Approximate values: calculated results with some random noise added.

Note on phosphorus substituted for germanium or silicon at the interface of Ge grown on Si(110) (1.59×10¹⁴ atoms/cm²): energy relative to the main interface site (in place of Si, in the fifth atomic layer of Si) with approximate r²SCAN is -0.03 eV.
Question: For N in place of As at the interface of AlAs on GaAs(001) (1.56×10¹⁴ per cm²), what is the energy relative to the main interface site (in place of As, in the second atomic layer of AlAs) in approximate HSE06? Answer: about 0.07 eV.
[approximate r²SCAN] The energy relative to the main interface site (in place of Ge, in the interior of Ge) for antimony occupying the germanium site at the interface of GaAs grown on (110)-oriented germanium (1.46×10¹⁴ atoms/cm²) is about 0.00 eV.
Applied to manganese sitting on aluminum or indium sites where the In0.5Al0.5As layer meets the underlying InP(001) (1.43×10¹⁴ atoms/cm²), approximate r²SCAN gives the energy relative to the main interface site (in place of In, in the interior of InP) as about 0.0 eV.
With approximate r²SCAN, the energy relative to the main interface site (in place of Si, in the interior of Si) for Zn in place of Ge or Si at the interface of Si0.75Ge0.25 on Si(001) (1.69×10¹⁴ per cm²) (remark: the alloy is an ordered stand-in) is about 0.3 eV.
The approximate r²SCAN functional places the energy relative to the main interface site (in place of Ge, in the first atomic layer of Ge) for boron occupying the germanium site at the interface of GaAs grown on (110)-oriented germanium (1.46×10¹⁴ atoms/cm²) at about 0.04 eV.
Entry for the Si0.5Ge0.5/Si(111) heterostructure with an interfacial Ge or Si atom replaced by Mg (1.95×10¹⁴ atoms/cm²) (remark: the alloy is an ordered stand-in): approximate r²SCAN energy relative to the main interface site (in place of Ge, in the second atomic layer of Si0.5Ge0.5) = 0.08 eV.
As for zinc sitting on gallium or indium sites where the In0.5Ga0.5As layer meets the underlying InP(001) (1.43×10¹⁴ atoms/cm²), the energy relative to the main interface site (in place of Ga, in the interior of In0.5Ga0.5As) with approximate r²SCAN comes out at -0.03 eV.
The approximate r²SCAN prediction for the energy relative to the main interface site (in place of Al, in the interior of Al0.25Ga0.75As) of silicon sitting on aluminum or gallium sites where the Al0.25Ga0.75As layer meets the underlying GaAs(001) (1.56×10¹⁴ atoms/cm²) is -0.03 eV.
Approximate r²SCAN | Te in place of Si at the interface of GaP on Si(001) (1.69×10¹⁴ per cm²) | energy relative to the main interface site (in place of Si, in the third atomic layer of Si) | 0.3 eV
We consider the Si0.5Ge0.5/Si(111) heterostructure with an interfacial Ge or Si atom replaced by Ga (1.95×10¹⁴ atoms/cm²) (remark: the alloy is an ordered stand-in), for which the approximate HSE06 energy relative to the main interface site (in place of Si, in the interior of Si) is 0.29 eV.
With exchange and correlation described by approximate r²SCAN, the energy relative to the main interface site (in place of Si, in the first atomic layer of Si) for the Si0.75Ge0.25/Si(110) heterostructure with an interfacial Ge or Si atom replaced by Sb (1.19×10¹⁴ atoms/cm²) (remark: the alloy is an ordered stand-in) is about 0.0 eV.
Approximate HSE06 energy relative to the main interface site (in place of Ga, in the second atomic layer of In0.5Ga0.5As) for manganese sitting on gallium or indium sites where the In0.5Ga0.5As layer meets the underlying InP(001) (1.43×10¹⁴ atoms/cm²): -0.03 eV.
The entry for substitutional Sb on the N site at the Al0.25Ga0.75N/GaN(0001) interface (2.85×10¹⁴ atoms/cm²) records the approximate r²SCAN energy relative to the main interface site (in place of N, in the fourth atomic layer of GaN) as 0.02 eV.
